| Compound | Symmetry | Case | Theory | Remark | Result |
|---|---|---|---|---|---|
| ScZr2Cu2 | I4/mmm | - | ML-revTPSS | - | ΔHf -0.12 eV/atom |
| amorphous As-Se-Sb (31 at.% Se and 5 at.% Sb, balance As) | - | - | ML-HSE06 | a learned potential made the glass | predicted band gap (tail states excluded) 1.78 eV |
| BiGaO3/Na0.5K0.5TaO3 on BiAl0.25Sc0.75O3(001) | - | - | an ML model of a dielectric-dependent hybrid with spin–orbit coupling | this method failed a lab check | conduction band lineup (K0.5Na0.5TaO3 measured from BiGaO3) -0.14 eV |
| MgSe2 (100) on a TeO2 (100) substrate, fit 2 | - | - | ML-r²SCAN+rVV10 with HSE06 band edges | - | valence band lineup (MgSe2 measured from TeO2) 1.45 eV |
| KZn2AlTe4 | I-42m | - | ML-r²SCAN | - | ion-clamped dielectric constant (r²SCAN) 6.74 |
| PdPtSe3(0001) surface | R-3m | - | ML-RPBE | - | *OH adsorption energy ΔE from RPBE 1.41 eV |
| Mn3GeBa2(10-12) surface | P6_3/mmc | - | ML-r²SCAN | - | γ_surf 0.56 J/m^2 |
| Sr(NO3)2 | Pa-3 | Y on Sr's site | ML-r²SCAN with HSE06 band edges | further charges may be stable | acceptor ionization energy (-1/0) 5.17 eV |